Properties predicted by machine learning (not calculations).

Within ML-r²SCAN, amorphous La55Zr35Al10 oxide (remark: a learned potential made the glass) is found to have a static dielectric constant of 23.7.
Within ML-r²SCAN, amorphous zirconium titanium oxynitride (Zr<sub>0.92</sub>Ti<sub>0.08</sub>ON<sub>0.667</sub>) (remark: a learned potential made the glass) is found to have a static dielectric constant of 29.2.
Within ML-r²SCAN, amorphous silicon zirconium oxynitride (Si<sub>0.9</sub>Zr<sub>0.1</sub>O<sub>0.878</sub>N<sub>0.748</sub>) (remark: a learned potential made the glass) is found to have a static dielectric constant of 7.25.
Within ML-r²SCAN, amorphous S<sub>0.57</sub>Hf<sub>0.17</sub>Sb<sub>0.13</sub>Ge<sub>0.13</sub> (remark: a learned potential made the glass) is found to have a static dielectric constant of 15.5.
amorphous Si53B37Ti10 oxide was studied in ML-r²SCAN (remark: a learned potential made the glass), where its static dielectric constant equals 4.21.
Within ML-r²SCAN, amorphous As35Sb24Te41 (remark: a learned potential made the glass) is found to have a static dielectric constant of 34.5.
amorphous B<sub>0.69</sub>Si<sub>0.17</sub>K<sub>0.14</sub>O<sub>1.45</sub> was studied in ML-r²SCAN (remark: a learned potential made the glass), where its static dielectric constant equals 4.63.
Within ML-r²SCAN, amorphous zinc tin oxide (Sn/(Zn+Sn) = 0.16) (remark: a learned potential made the glass) is found to have a static dielectric constant of 13.4.
Within ML-r²SCAN, amorphous Ba77Hf17Zr6 oxide (remark: a learned potential made the glass) is found to have a static dielectric constant of 17.1.
amorphous Zn<sub>0.55</sub>In<sub>0.32</sub>Zr<sub>0.13</sub>O<sub>1.29</sub> was studied in ML-r²SCAN (remark: a learned potential made the glass), where its static dielectric constant equals 16.0.
amorphous silicon aluminum barium oxynitride (Si<sub>0.64</sub>Al<sub>0.28</sub>Ba<sub>0.08</sub>O<sub>0.678</sub>N<sub>0.735</sub>) was studied in ML-r²SCAN (remark: a learned potential made the glass), where its static dielectric constant equals 8.4.
Within ML-r²SCAN, amorphous La<sub>0.7</sub>Nb<sub>0.3</sub>O<sub>1.8</sub> (remark: a learned potential made the glass) is found to have a static dielectric constant of 24.4.
Within ML-r²SCAN, amorphous In<sub>0.49</sub>Ge<sub>0.4</sub>Zn<sub>0.11</sub>O<sub>1.65</sub> (remark: a learned potential made the glass) is found to have a static dielectric constant of 12.6.
amorphous Te<sub>0.47</sub>Se<sub>0.3</sub>Ge<sub>0.23</sub> was studied in ML-r²SCAN (remark: a learned potential made the glass), where its static dielectric constant equals 16.8.
amorphous Al31Si26Ca22B21 oxide was studied in ML-r²SCAN (remark: a learned potential made the glass), where its static dielectric constant equals 6.92.
amorphous N42Si33C25 at 2.818 g/cm³ was studied in ML-r²SCAN (remark: a learned potential made the glass), where its static dielectric constant equals 9.4.
amorphous Ge51Se39Zn10 oxide was studied in ML-r²SCAN (remark: a learned potential made the glass), where its static dielectric constant equals 7.44.
amorphous Sn20Se80 was studied in ML-r²SCAN (remark: a learned potential made the glass), where its static dielectric constant equals 11.3.
amorphous Si59W21Mg20 oxide was studied in ML-r²SCAN (remark: a learned potential made the glass), where its static dielectric constant equals 5.89.
amorphous SnInZnO<sub>x</sub> (Sn:In:Zn = 41:41:18) was studied in ML-r²SCAN (remark: a learned potential made the glass), where its static dielectric constant equals 15.4.
melt-quenched amorphous (ZrO2)0.509(GeO2)0.279(P2O5)0.109(B2O3)0.103 was studied in ML-r²SCAN (remark: a learned potential made the glass), where its static dielectric constant equals 10.4.
amorphous silicon yttrium oxynitride (Si<sub>0.78</sub>Y<sub>0.22</sub>O<sub>0.405</sub>N<sub>0.99</sub>) was studied in ML-r²SCAN (remark: a learned potential made the glass), where its static dielectric constant equals 10.8.
Within ML-r²SCAN, amorphous In<sub>0.43</sub>Ca<sub>0.32</sub>Sn<sub>0.25</sub>O<sub>1.47</sub> (remark: a learned potential made the glass) is found to have a static dielectric constant of 14.7.
Within ML-r²SCAN, amorphous Zr<sub>0.83</sub>Al<sub>0.12</sub>La<sub>0.05</sub>O<sub>1.92</sub> (remark: a learned potential made the glass) is found to have a static dielectric constant of 22.4.